Properties predicted by machine learning (not simulated directly).

ML-r2SCAN with HSE06's shift run on silicon-arsenic-tellurium-selenium glass (4 at.% Si, 16 at.% As, 15 at.% Te and 65 at.% Se) (remark: a learned potential made the glass; this method failed a lab check) finished: estimated Tauc optical gap = 1.21 eV
ML-r2SCAN with HSE06's shift run on amorphous Hf43Si39Fe9B9 oxide (remark: a learned potential made the glass; this method failed a lab check) finished: estimated Tauc optical gap = 5.17 eV
ML-r2SCAN with HSE06's shift run on amorphous Mo78B15P7 oxide (remark: a learned potential made the glass; this method failed a lab check) finished: estimated Tauc optical gap = 3.93 eV
ML-r2SCAN with HSE06's shift run on La20.9Si16.3Mg4.6O37.9N20.4 glass (remark: a learned potential made the glass; this method failed a lab check) finished: estimated Tauc optical gap = 3.90 eV
ML-r2SCAN with HSE06's shift run on Si27Sr14.6O38N20.4 glass (remark: a learned potential made the glass; this method failed a lab check) finished: estimated Tauc optical gap = 4.95 eV
ML-r2SCAN with HSE06's shift run on tin-germanium-tellurium-selenium glass (30 at.% Sn, 13 at.% Ge, 10 at.% Te and 47 at.% Se) (remark: a learned potential made the glass; this method failed a lab check) finished: estimated Tauc optical gap = 0.96 eV
ML-r2SCAN with HSE06's shift run on amorphous Si85B15 oxynitride with 58% N (remark: a learned potential made the glass; this method failed a lab check) finished: estimated Tauc optical gap = 4.90 eV
ML-r2SCAN with HSE06's shift run on amorphous Si83Al14Y3 oxide (remark: a learned potential made the glass; this method failed a lab check) finished: estimated Tauc optical gap = 6.94 eV
ML-r2SCAN with HSE06's shift run on La12.3Hf11.1Mg9.1Y7.1O60.4 glass (remark: a learned potential made the glass; this method failed a lab check) finished: estimated Tauc optical gap = 5.41 eV
ML-r2SCAN with HSE06's shift run on germanium-arsenic-tellurium glass (17 at.% Ge, 14 at.% As and 69 at.% Te) (remark: a learned potential made the glass; this method failed a lab check) finished: estimated Tauc optical gap = 0.64 eV
ML-r2SCAN with HSE06's shift run on amorphous La28Te56S16 (remark: a learned potential made the glass; this method failed a lab check) finished: estimated Tauc optical gap = 1.38 eV
ML-r2SCAN with HSE06's shift run on tungsten-selenium-sulfur glass (28 at.% W, 40 at.% Se and 32 at.% S) (remark: a learned potential made the glass; this method failed a lab check) finished: estimated Tauc optical gap = 1.97 eV